formula & symmetry & theory & ΣI_IR [km/mol] \\
\hline
Ca$_6$As$_2$Te$_3$ & R-3c & ML-r²SCAN+rVV10 and r²SCAN & 3808 \\
HgInF$_4$ & P2$_1$/c & ML-r2SCAN meta-GGA & 1441 \\
Y$_2$Mn$_7$ZnNi$_2$O$_{12}$ & Cmcm & ML-r²SCAN+U and HSE06 & 13522 \\
Be2SnGeP4 & I-4 & ML-r2SCAN meta-GGA & 2220 \\